crystal, symmetry, system, theory, remark, transition level above valence band (+1/0) [eV]
PdSeO3, P21/m, interstitial H, ML-DD-RSH-CAM, further charges may be stable, 2.28
TbKS₂, R3̄m, sulfur-site fluorine, ML-r²SCAN+rVV10 with HSE06 band edges, further charges may be stable; 4f levels left out, 3.14
Bi₂BaB₄O₁₀, P2₁/c, oxygen-site selenium, ML-DD-RSH-CAM, further charges may be stable, 1.86
lanthanum copper oxysulfide, P4/nmm, lanthanum-site zirconium, ML-HSE06, further charges may be stable, 1.72
Ca3La2As4, C2/c, La on Ca's site, ML-r²SCAN with HSE06 band edges, further charges may be stable, 1.07
cesium fluoborate, Pnma, boron-site silicon, ML-r²SCAN with HSE06 band edges, further charges may be stable, 7.04
BaCa3F8, Pm-3m, interstitial F, ML-r²SCAN with HSE06 band edges, further charges may be stable, 0.67
SrZrP₂O₈, P1̄, strontium-site holmium, ML-HSE06, further charges may be stable; 4f levels left out, 5.01
ordered CuGaSe₀.₅S₁.₅, C2, copper-site chromium, ML-r²SCAN with HSE06 band edges, further charges may be stable, 0.94
BiYSr₂Se₅, Cmc2₁, yttrium antisite on the selenium site, ML-r²SCAN+rVV10 with HSE06 band edges, further charges may be stable, 1.42
Al₂Mg₃N₄, C2/c, aluminum antisite on the magnesium site, ML-HSE06, further charges may be stable, 3.83
As₂SeS₂, P2₁/c, selenium-site iodine, ML-HSE06, further charges may be stable, 1.40
Al₂CaSr₂P₄, C2/m, phosphorus-site sulfur, ML-r²SCAN with HSE06 band edges, further charges may be stable, 1.12
scandium orthoaluminate, Pnma, scandium-site chromium, ML-HSE06, further charges may be stable, 1.06
ordered ZnSi₁.₅Sn₁.₅Ge₂P₆, I4̄, phosphorus vacancy, ML-r²SCAN with HSE06 band edges, further charges may be stable, 0.21
bixbyite neodymium sesquioxide, -, interstitial oxygen, ML-r²SCAN, further charges may be stable; 4f levels left out, 0.60
Cd₂AsN₃, Cmc2₁, arsenic antisite on the nitrogen site, ML-DD-RSH-CAM, further charges may be stable, 0.81
ZrSnO₄, F4̄3m, interstitial zirconium, ML-DD-RSH-CAM, further charges may be stable, 6.40
WY₆O₁₂, R3̄, oxygen-site fluorine, ML-HSE06, further charges may be stable, 3.66
dilithium oxide, Fm3̄m, hydrogen at an interstitial site, ML-HSE06, further charges may be stable, 4.21
Sc₂PtC₄N₄, Imma, platinum vacancy, ML-r²SCAN with HSE06 band edges, further charges may be stable, 1.53
BiSb3O9, P21/m, Sn on Bi's site, ML-r²SCAN with HSE06 band edges, further charges may be stable, 2.06
TiGe₂O₆, C2/c, oxygen-site chlorine, ML-r²SCAN with HSE06 band edges, further charges may be stable, 3.96
Ba₄Sb₂O, I4/mmm, interstitial barium, ML-r²SCAN+rVV10 with HSE06 band edges, further charges may be stable, 1.21
BiSb7Se12, C2/m, interstitial Bi, ML-HSE06, further charges may be stable, 0.66
half-Heusler RhZrSb, -, antimony-site tungsten, ML-r²SCAN with HSE06 band edges, further charges may be stable, 0.62
C₃₂H₃₆N₂O₄S₂, P1̄, oxygen vacancy, ML-r²SCAN with HSE06 band edges, further charges may be stable, 0.35
ordered CuIn₀.₅Al₀.₅S₂, I4̄2m, copper-site magnesium, ML-r²SCAN with HSE06 band edges, further charges may be stable, 1.70
GaAu₃BaS₄, P1̄, interstitial sulfur, ML-r²SCAN+rVV10 with HSE06 band edges, further charges may be stable, 0.19
Zr₂Y₂O₅Se₂, I4/mmm, selenium vacancy, ML-r²SCAN with HSE06 band edges, further charges may be stable, 2.14
ordered Mg₀.₁₂₅Cd₀.₈₇₅Te, F4̄3m, magnesium-site zinc, ML-r²SCAN+rVV10 with HSE06 band edges, further charges may be stable, 0.01
SnKCs₃O₄, Cc, cesium-site barium, ML-r²SCAN with HSE06 band edges, further charges may be stable, 3.83